crystal, space group, method, result
SrMn₃(P₂O₇)₂, No. 55, ML-DFT-HSE06, high-frequency dielectric constant 2.8
NaCdF₃, No. 221, ML-DFT-HSE06, high-frequency dielectric constant 2.0
YSc2Ge6SbSe12, C2/m, ML-DFT-r2SCAN, ε_elec from r2SCAN 15
barium selenide (BaSe), No. 225, ML-r2SCAN and r2SCAN+rVV10, high-frequency dielectric constant 4.8